Learned estimates of DFT results for materials that may not exist

Q: What does ML-r2SCAN meta-GGA give for Ba6ZnCu3Pt2 (Pnma)?
A: The shear modulus G is 10.6 GPa.